Machine-learning estimates, not calculations

Within ML-predicted r²SCAN+rVV10, P63/mmc Hf(10-10) on Cmc21 WP2(021) is found to have a separation work of 4.9 J/m^2. Within ML-predicted r²SCAN+rVV10, a film of ZrC (100) (Fm-3m) on Y2C3 (110) (I-43d) is found to have a separation work of 2.2 J/m^2. Within ML-predicted r²SCAN+rVV10, a film of Ta4AlC3 (0001) (P6_3/mmc) on Hf2Ge (211) (I4/mcm) is found to have a separation work of 4.4 J/m^2. C2/m Pt3Si(110) on Cmcm BaPdS2(110) was studied in ML-predicted r²SCAN+rVV10 (remark: this method failed a lab check: work of separation), where its separation work equals 1.2 J/m^2. Within ML-predicted r²SCAN+rVV10, Im-3m Nb(110) on I4/mmm ZrH2(112) is found to have a separation work of 2.7 J/m^2. Within ML-predicted r²SCAN+rVV10, P4/mmm TiAl(001) on I4/mmm Ba2PbO4(110) (remark: this method failed a lab check: work of separation) is found to have a separation work of 4.8 J/m^2. Within ML-predicted r²SCAN+rVV10, a film of Be (10-10) (P6_3/mmc) on PtF4 (110) (Fdd2) (remark: this method failed a lab check: work of separation) is found to have a separation work of 4 J/m^2. Within ML-predicted r²SCAN+rVV10, a V (110) coating on molybdenum disilicide-type MoSi2 (001) (remark: this method has passed no lab check, and failed one on pairs that react) is found to have an ideal work of separation (W_sep) of 4.8 J/m^2. Within ML-predicted r²SCAN+rVV10, a film of K2PtS2 (011) (Immm) on 4H SiC (10-10) is found to have a separation work of 0.8 J/m^2. a film of Fe3Al2Si4 (001) (Cmcm) on RbSmS2 (0001) (R-3m) was studied in ML-predicted r²SCAN+rVV10 (remark: this method failed a lab check: work of separation), where its separation work equals 0.4 J/m^2. a film of Ti2AlN (0001) (P6_3/mmc) on LuPd (110) (Pm-3m) was studied in ML-predicted r²SCAN+rVV10, where its separation work equals 3.3 J/m^2. Within ML-predicted r²SCAN+rVV10, F-43m CuCl(110) on C2/m Gd3BiO3(20-1) is found to have a separation work of 1.6 J/m^2.